SbAl on amorphous Al2O3
functional: ML-DFT (r2SCAN)
remark: a learned potential made the glass; this method failed a lab check
effective work function: 3.8 eV

O24H20TaRb in I-42m, no. 121
functional: ML-r2SCAN+rVV10
electron effective mass m*: 14 mₑ